Formula & Symmetry & Theory & Remark & Amorphous limit of the lattice thermal conductivity [W/(m·K)] \\
\hline
C$_{12}$H$_{14}$O$_{4}$Zn & Cc & ML-r²SCAN+rVV10 & - & 1.04 \\
PdCu$_{3}$Zn$_{2}$MgY & R$\bar{3}$m & ML-DFT (r2SCAN) & probably metallic, and in good metals electrons carry most of the heat & 0.818 \\
GaLa$_{4}$Si$_{3}$ & Pmm2 & ML-DFT (r2SCAN) & probably metallic, and in good metals electrons carry most of the heat & 0.634 \\
Mo2Ir3Mg & P4/mmm & ML-DFT (r2SCAN) & probably metallic, and in good metals electrons carry most of the heat & 1.07 \\